At the ML-r²SCAN+U level, Ac1 Cr1 O4 (I4₁/a, no. 88) shows a predicted Eg of 0.5 eV.

According to ML-HSE06, on the structure from r²SCAN, B1 Ga1 O3 (R3m, no. 160) has an optical permittivity ε_opt of 3.2.